Properties predicted by machine learning for materials that may not exist (not first-principles results)

rhombohedral Al2O3(01-12)/monoclinic Sr2B2O5(101), coincidence cell 3 by ML-r2SCAN+rVV10 with HSE06 band edges -> ΔEv (Al2O3 relative to Sr2B2O5) -0.01 eV